Calculated results with some random noise added

zinc-blende GaP (F-43m), complex of an O_P substitution and substitutional Si on the Ga sublattice | approximate HSE06 | binding energy associated with O_P(-1) + Si_Ga(+1) → O_P–Si_Ga(0): 0.73 eV
HfO2 (Pca21), Mg substituting for Hf directly beside F substituting for O | approximate HSE06 (remark: the host may rearrange around F_O–Mg_Hf(+1)) | thermodynamic +1/-1 level above the valence band: 1 eV
α-Al2O3 (R-3c), O interstitial beside Si in place of one Al atom | approximate HSE06 | binding energy (positive if they attract) (Si_Al(+1) + O_i(-2) → Si_Al–O_i(-1)): 0.71 eV
4H-SiC, one Mg atom in place of a host Si atom next to substitutional Mg on the Si site | approximate HSE06 (remark: Mg_Si–Mg_Si can rearrange into a lower defect) | distance of the 0/-1 level below the conduction band: 2.34 eV
wurtzite ZnO, N_O-S_O complex | approximate HSE06 (remark: N_O–S_O can rearrange into a lower defect) | charge-conserving binding energy for N_O(0) + S_O(0) → N_O–S_O(0): 0.15 eV
α-quartz SiO2, single Ge atom replacing Si adjacent to a single As atom replacing Si | approximate HSE06 | transition level above valence band (+1/-1): 4.08 eV
silicon, Bi on Si's site next to a vacancy of Si | approximate HSE06 (remark: at or just beyond a band edge in HSE06) | -1/-2 level, VBM-referenced: 1 eV
β-Si3N4, P on Si's site next to P on Si's site | approximate HSE06 | position of the +2/0 level above the VBM: 2.9 eV
BN (P63/mmc), migration of interstitial Si, hexagonal, charge +2 | approximate r2SCAN | hopping barrier for long-range diffusion (within the (0 0 1) plane): 0.78 eV
GaSb (F-43m), substitutional Sn on the Ga sublattice diffusing with a Ga vacancy with charge -2, zinc-blende | approximate r2SCAN | rate-limiting migration barrier (in all three dimensions): 1.17 eV
ZB GaAs, nearest-neighbor pair of a vacancy on the arsenic site and gallium at an arsenic site | approximate HSE06 (remark: Ga_As–v_As can rearrange into a lower defect) | position of the +1/0 level above the VBM: 0.76 eV
C (Fd-3m), interstitial Ca atom in charge state +2, diamond-cubic, unpaired electrons: 2 | approximate HSE06 (remark: In r2SCAN a form with the displaced host atom further from the guest, or the host further rearranged, lies up to 0.6 eV below the lowest compact form; If the spin changes on the way, to 0 unpaired electrons, the barrier in r2SCAN could be as low as 2.29 eV, or lower if opposite spins part; If the spin changes on the way, to 0 unpaired electrons, the barrier in HSE06 could be as low as 2.50 eV, or lower if opposite spins part) | migration barrier (in all three dimensions): 2.56 eV
fluorite-type CoSi2, vacancy-assisted Ru on Co sites (with V_Co) | approximate r2SCAN | activation energy for migration (in all three dimensions): 2.42 eV
InGaZnO4 (P2/m), Sn on In's site next to a vacancy of Zn, an ordered alloy | approximate HSE06 (remark: the host may rearrange around Sn_In–v_Zn(+1); Sn_In–v_Zn can rearrange into a lower defect; the host may rearrange around v_Zn(0)) | binding energy (positive if they attract) (Sn_In(+1) + v_Zn(0) → Sn_In–v_Zn(+1)): 0.05 eV
C-type Sc2O3, Zr_Sc-Zr_Sc complex | approximate HSE06 | ε(-1/-2) above the valence band maximum: 5.78 eV
bixbyite In2O3, interstitial Fe atoms in the +2 charge state, unpaired electrons: 4 | approximate HSE06 | long-range migration barrier (in all three dimensions): 0.36 eV